Rough figures, taken from calculations and perturbed at random

With approximate hybrid DFT (HSE06), we obtain for an Al vacancy paired with interstitial H in AlN (aluminum nitride) a (0/−) CTL above the VBM of 2.13 eV.

Calculations on S on O's site next to interstitial F in monoclinic HfO2 [P21/c] with approximate hybrid DFT (HSE06) (remark: S_O–F_i(+3) can rearrange into a lower defect; S_O–F_i can rearrange into a lower defect; the host may rearrange around S_O–F_i(+3)) yield a (3+/2+) CTL above the VBM of 1.64 eV.

With approximate hybrid DFT (HSE06), we obtain for Si-site vanadium paired with a C interstitial in 4H-silicon carbide a (+/0) CTL above the VBM of 1.22 eV.

Calculations on Al on Si's site in α-quartz SiO2 [P3221] with approximate hybrid DFT (HSE06) yield a (0/−) CTL above the VBM of 1.89 eV.

With approximate hybrid DFT (HSE06), we obtain for Ti-site Al paired with Sr-site Na in antiferrodistortive strontium titanate (remark: sensitive to the host's soft mode; the perfect host can distort, which the reference lacks; the host may rearrange around Al_Ti–Na_Sr(0)) a (0/2−) CTL above the VBM of 0.58 eV.

With approximate hybrid DFT (HSE06), we obtain for B-site Al paired with B-site Mg in hexagonal boron nitride (remark: Al_B–Mg_B(+1) has rearranged away from the named sites; Al_B–Mg_B(0) has rearranged away from the named sites) a (+/0) CTL above the VBM of 0.84 eV.

With approximate hybrid DFT (HSE06), we obtain for N on O's site next to a vacancy of La in hexagonal La2O3 [P-3m1] (remark: N_O–v_La(+4) may not be converged) a (4+/2+) CTL above the VBM of 1.77 eV.

Calculations on O-site S paired with an O vacancy in β-gallium oxide with approximate hybrid DFT (HSE06) (remark: S_O–v_O(+6) may not be converged; the host may rearrange around S_O–v_O(+6)) yield a (6+/4+) CTL above the VBM of 0.48 eV.